A fitted model's guesses for materials that may not exist.

[ML-r2SCAN+rVV10] a-Zr₂₁.₃Sr₁₈.₁O₆₀.₆ (remark: a learned potential made the glass): Young modulus = 85 GPa